# Estimates from a network trained on simulations for known or invented materials

| compound | functional | remark | Schottky barrier height for electrons [eV] |
|---|---|---|---|
| Im-3m W(111) on a F-43m ZnTe(110) substrate | ML-r²SCAN+rVV10 with HSE06 band edges | this method failed a lab check | 0.9 |
| Pnma Ru2Si(001) on a Fm-3m Mg2Sn(111) substrate | ML-r²SCAN+rVV10 with HSE06 band edges | this method failed a lab check | 0.0 |
| Fm-3m Al(100) on an I4/mmm Ba2ZnN2(001) substrate | ML-r²SCAN+rVV10 with HSE06 band edges | this method failed a lab check | 0.9 |
| Pnnm CuSe2(101) on a Fm-3m SrF2(111) substrate | ML-r²SCAN+rVV10 with HSE06 band edges | this method failed a lab check | 4.8 |
| P2_1/c MoO2(010) on an I4/mcm SrS2(001) substrate | ML-r²SCAN+rVV10 with HSE06 band edges | this method failed a lab check | 1.8 |
| Fm-3m Ir(111) on P42/m PdS(001) | ML-r²SCAN+rVV10 with HSE06 band edges | this method failed a lab check | -0.1 |
| Pm-3m HoHg(111) on a F-43m CuI(110) substrate | ML-r²SCAN+rVV10 with HSE06 band edges | this method failed a lab check; 4f levels left out | 1.2 |
| Cmcm VB(010) on a P2_1/c SrBiO3(011) substrate | ML-r²SCAN+rVV10 with HSE06 band edges | this method failed a lab check | -0.2 |
| Pm-3m PrCd(110) on a Pnma LaScO3(100) substrate | ML-r²SCAN+rVV10 with HSE06 band edges | this method failed a lab check; 4f levels left out | 1.5 |
| Fm-3m LaTe(100) on a Pnma Sr3SiO(100) substrate | ML-r²SCAN+rVV10 with HSE06 band edges | this method failed a lab check | 0.6 |
| I4/mmm TiAl3(101) on a P4/nmm SrTiN2(001) substrate | ML-r²SCAN+rVV10 with HSE06 band edges | this method failed a lab check | -0.1 |
| I4/mcm Pt3Ge(101) on R-3m Bi2Te2Se(0001) | ML-r²SCAN+rVV10 with HSE06 band edges | this method failed a lab check | -0.6 |
| Pm-3m FeNi3(100) on an I4_1/amd HfSiO4(110) substrate | ML-r²SCAN+rVV10 with HSE06 band edges | this method failed a lab check | 2.4 |
| Fm-3m Ir(110) on Pmc21 AlGaN2(100) [wurtzite (11-20)] | ML-r²SCAN+rVV10 with HSE06 band edges | this method failed a lab check | 2.2 |
| Fd-3m ZrMo2(100) on P2/c NiWO4(120) | ML-r²SCAN+rVV10 with HSE06 band edges | this method failed a lab check | 0.7 |
| P-3m1 Ag2F(01-11) on Pm-3m KMgF3(100) | ML-r²SCAN+rVV10 with HSE06 band edges | this method failed a lab check | 4.6 |